ML estimates for real and hypothetical materials

FeCeZrS5 (P21/c) by ML-HSE06+D3 → site magnetic moment (max.) 3.60 Bohr magnetons
LiCd2AlS4 (Cm) by ML-r²SCAN+rVV10 → crystallographic density Dx 3.62 g cm⁻³
Ca3Co2BrClO5 (Imm2) by ML-r²SCAN+U shifted to the HSE06 gap → energy at which direct absorption first reaches 1 per micrometre 2.67 eV
Ti4CrCo3 (P4/mmm) by ML-DFT (r2SCAN) → lateral contraction ratio ν 0.271
Ga2CrF9 (P-3m1) by ML-r²SCAN+U → mdh* 14.2 m_0
Be2CdSn2As2P4 (Pbcm), O_As defect by ML-hybrid DFT (HSE06) (remark: further charges may be stable) → Ec − ε(+/0) 0.67 eV
KRaHgAs (F-43m) by ML-r²SCAN with spin–orbit coupling → α (VB spin splitting) 0.3405 eV Å
K9Na9Sn2PbCl24 (R-3m) by ML-r²SCAN with spin–orbit coupling → SOC-corrected r2SCAN band gap 3.04 eV